Estimates for ideal, clean interfaces

According to ML-estimated r2SCAN+rVV10, Ta2N (11-2-1) (P-31m) on a Ni3Se2 (01-12) (R32) substrate has an ideal work of separation of 2.5 J m-2.
At the ML-estimated r2SCAN+rVV10 level, LaNi2 (100) (Fd-3m) on a Ho (10-10) (P6_3/mmc) substrate shows an ideal work of separation of 2.8 J m-2.